Cs2InBTe5 (P1) / ML-r2SCAN + spin-orbit coupling / valence spin splitting coefficient α 0.2630 eV Å
Na2KGe2Cl7 (Imm2) / ML-r2SCAN + spin-orbit coupling / valence spin splitting coefficient α 0.1506 eV Å
Po(HPO3)2 (P-3m1) / ML-r2SCAN + spin-orbit coupling / valence spin splitting coefficient α 0.0000 eV Å
ordered K0.5Na0.5GaCl4 (R-3) / ML-r2SCAN + spin-orbit coupling / valence spin splitting coefficient α 0.0000 eV Å
Ba3TeO5Cl2 (C2) / ML-r2SCAN + spin-orbit coupling / valence spin splitting coefficient α 0.0894 eV Å
Ce(HAsO3)2 (P-3m1) / ML-r2SCAN + spin-orbit coupling / valence spin splitting coefficient α 0.0000 eV Å
Sm4N2S3 (C2/m) / ML-r2SCAN + spin-orbit coupling / valence spin splitting coefficient α 0.0000 eV Å
KRb4NaRh2I12 (R-3m) / ML-r2SCAN + spin-orbit coupling / valence spin splitting coefficient α 0.0000 eV Å
Cu2VAlSe2S2 (P1) / ML-r2SCAN + spin-orbit coupling / valence spin splitting coefficient α 0.1495 eV Å
C12H10BNO (P-1) / ML-r2SCAN + spin-orbit coupling / valence spin splitting coefficient α 0.0000 eV Å
C6H18MgN4O12P2 (P-1) / ML-r2SCAN + spin-orbit coupling / valence spin splitting coefficient α 0.0000 eV Å
Zn2WSO3 (Imm2) / ML-r2SCAN + spin-orbit coupling / valence spin splitting coefficient α 0.1256 eV Å
ordered Cs0.5K0.5Cl (R-3m) / ML-r2SCAN + spin-orbit coupling / valence spin splitting coefficient α 0.0000 eV Å
CsTlAl2Br8 (R-3) / ML-r2SCAN + spin-orbit coupling / valence spin splitting coefficient α 0.0000 eV Å
CaCdS2 (C2/m) / ML-r2SCAN + spin-orbit coupling / valence spin splitting coefficient α 0.0000 eV Å
C12H10Cl3NO3Se (P21/m) / ML-r2SCAN + spin-orbit coupling / valence spin splitting coefficient α 0.0000 eV Å
BaNb2O3(AsO4)2 (R-3m) / ML-r2SCAN + spin-orbit coupling / valence spin splitting coefficient α 0.0000 eV Å
Fr3Nb6Tl2Cl27 (P1) / ML-r2SCAN + spin-orbit coupling / valence spin splitting coefficient α 0.0611 eV Å
RbGa3Se5 (P21/c) / ML-r2SCAN + spin-orbit coupling / valence spin splitting coefficient α 0.0000 eV Å
BaAgAuGeS4 (C2) / ML-r2SCAN + spin-orbit coupling / valence spin splitting coefficient α 0.1084 eV Å
Rb3La2YO6 (C2/m) / ML-r2SCAN + spin-orbit coupling / valence spin splitting coefficient α 0.0000 eV Å
Ag2GaAlTe4 (I-4) / ML-r2SCAN + spin-orbit coupling / valence spin splitting coefficient α 0.3419 eV Å
ordered CsZnI0.75Br2.25 (Cmcm) / ML-r2SCAN + spin-orbit coupling / valence spin splitting coefficient α 0.0000 eV Å
Ba2LaInSe5 (P-1) / ML-r2SCAN + spin-orbit coupling / valence spin splitting coefficient α 0.0000 eV Å
Ba3ZnTe2S3 (Pna21) / ML-r2SCAN + spin-orbit coupling / valence spin splitting coefficient α 0.1121 eV Å
Tl2ScGaI6 (P1) / ML-r2SCAN + spin-orbit coupling / valence spin splitting coefficient α 0.1862 eV Å
BaSrLaBiO6 (Pc) / ML-r2SCAN + spin-orbit coupling / valence spin splitting coefficient α 0.0793 eV Å
K8In4Ag4Sb7N (Cmce) / ML-r2SCAN + spin-orbit coupling / valence spin splitting coefficient α 0.0000 eV Å
CsK3RbNaCl6 (C2/m) / ML-r2SCAN + spin-orbit coupling / valence spin splitting coefficient α 0.0000 eV Å
Cu14Si4SnTe28W7 (R-3c) / ML-r2SCAN + spin-orbit coupling / valence spin splitting coefficient α 0.0174 eV Å
C14H15ClN2OPd (P-1) / ML-r2SCAN + spin-orbit coupling / valence spin splitting coefficient α 0.0000 eV Å
H2P3 (Fmmm) / ML-r2SCAN + spin-orbit coupling / valence spin splitting coefficient α 0.0000 eV Å